- Be6Al3Ir8Pd6Au4 (space group P3): ML-r2SCAN meta-GGA bulk modulus B 212 GPa
- Na4WSe4S (space group P-1), antisite Se on the Na sublattice (Se(Na)): ML-HSE06 hybrid DFT (remark: further charges may be stable) transition level ε(0/+) measured from the VBM 0.96 eV
- R3m InSe(0001) on Immm LiC(112): ML-r2SCAN+rVV10 with HSE06 band edges valence band offset ΔEv (positive if lower in LiC) 1.20 eV
- amorphous Ti82Nb12Bi6 oxide: ML-r2SCAN+rVV10 (remark: a learned potential made the glass) Young's modulus (Y) 113 GPa